Compound	Symmetry	Functional	Poisson's ratio ν
Be3In10Cu2Cl40	C2/c, No. 15	ML-r2SCAN+U+rVV10	0.279
V4Nb5Pd	P4/mmm, No. 123	ML-DFT-r2SCAN	0.401